Machine-learning estimates, not calculations

cubic BaNbO3 (100) on top of cubic HfRu (110); ML-predicted r²SCAN+rVV10; work of separation (WoS) 2.28 J/m^2